Surrogate-model predictions

| Compound | Theory | Remark | Ideal work of separation [J m-2] |
|---|---|---|---|
| tetragonal W2B(101) on a tetragonal FeNi(001) substrate | ML-predicted r2SCAN+rVV10 | - | 5.1 |
| cubic V3Si(110) on a cubic Ca3PN(110) substrate | ML-predicted r2SCAN+rVV10 | this method failed a lab check: work of separation | 2.7 |
| Pm-3m FeNi3(110) on Fm-3m PbS(100) | ML-predicted r2SCAN+rVV10 | this method failed a lab check: work of separation | 2.1 |
| cubic BaMoO3(111) on an orthorhombic SrCO3(100) substrate | ML-predicted r2SCAN+rVV10 | this method failed a lab check: work of separation | 1.1 |